Compound, Space group, Case, Theory, Surface energy [J/m2]
Ga4SnO7, Pmn21, (010) surface, ML-DFT-r2SCAN, 0.82
Sr3Sn2Se5 (1-10) surface, P1, -, ML-DFT-r2SCAN, 0.34
Ca3Cu2B4, C2/m, (112) surface, ML-DFT-r2SCAN, 0.91
MgPd5 (0001) surface, R32, -, ML-DFT-r2SCAN, 1.44
SrY2Cd9, Cmcm, (010) surface, ML-DFT-r2SCAN, 0.76
Sr3Mg2Ni2Sb4 (10-10) surface, P-3m1, -, ML-r2SCAN+rVV10, 0.95
K3TlI4 (01-18) surface, R-3m, -, ML-r2SCAN+rVV10, 0.20
K5ZnZrTaO5F6 (111) surface, P4/nmm, -, ML-r2SCAN+U+rVV10, 0.76
Bi2O2(SO3), Pc, (010) facet, ML-DFT-r2SCAN, 0.43
V2Ag (113) surface, Cmme, -, ML-DFT-r2SCAN, 1.85
VRuNi2, Cmcm, (041) surface, ML-DFT-r2SCAN, 2.76
ReMg5, P6322, (10-10) surface, ML-DFT-r2SCAN, 0.99
Ba2CuGa (10-1) surface, P2_1/m, -, ML-DFT-r2SCAN, 0.38
In8Tl3AlAs12 (100) surface, I-4, -, ML-DFT-r2SCAN, 0.58
Pd8Al2Sn (114) surface, Immm, -, ML-DFT-r2SCAN, 1.44
ordered FeNa0.75Li0.25 (100) surface, I4/mmm, -, ML-DFT-r2SCAN, 0.42
BaMg11Ta (20-1) surface, C2/m, -, ML-DFT-r2SCAN, 0.78
CePdPtGe2 (101) surface, P4/nmm, -, ML-DFT (LDA), 1.52
Zr6Al5Ir15Pt10Au4 (11-20) surface, R3m, -, ML-DFT-r2SCAN, 2.20
LaYC4 (010) surface, Pmm2, -, ML-DFT-r2SCAN, 0.89
B3Os (110) surface, Pm-3n, -, ML-DFT-r2SCAN, 2.12
LaSbO2Se (130) surface, Cmcm, -, ML-DFT-r2SCAN, 0.54
Sc6Cu2O, P21/c, (10-2) surface, ML-r2SCAN+rVV10, 1.70
FeTa2Te6, Pbam, (111) surface, ML-r2SCAN+rVV10, 0.25
LaCu3Al (201) surface, P2_1/m, -, ML-DFT-r2SCAN, 1.23
ordered ZrTe1.5S0.5 (010) surface, Pm, -, ML-r2SCAN+rVV10, 0.47
Ni2W2SiO10 (110) surface, Cc, -, ML-DFT-r2SCAN, 0.89
C16H13ClO2S (010) surface, P-1, -, ML-DFT-r2SCAN, 0.03
U2Nb3Si4 (20-1) surface, P2_1/c, -, ML-DFT-r2SCAN, 2.04
BeZnCu2S6, Pnma, (121) surface, ML-DFT-r2SCAN, 0.42
Zr2As (332) surface, I4/mcm, -, ML-DFT-r2SCAN, 1.74
Hg2ScAlS5, R3m, (01-15) surface, ML-r2SCAN+rVV10, 0.51